LiGe2B (P42/nmc) was studied in ML-r2SCAN shifted to the HSE06 gap, where its photon energy at which the direct absorption coefficient reaches 1 μm⁻¹ equals 1.81 eV.

tetragonal AgInZrS₄ (P4₁22) was studied in ML-r2SCAN+rVV10 shifted to the HSE06 gap, where its photon energy at which the direct absorption coefficient reaches 1 μm⁻¹ equals 1.64 eV.

H20PdC16N10Cl2O10 (P2/c) was studied in ML-r2SCAN+rVV10 shifted to the HSE06 gap, where its photon energy at which the direct absorption coefficient reaches 1 μm⁻¹ equals 3.75 eV.

Within ML-r2SCAN shifted to the HSE06 gap, monoclinic Cs₅KF₆ (C2/m) is found to have a photon energy at which the direct absorption coefficient reaches 1 μm⁻¹ of 7.69 eV.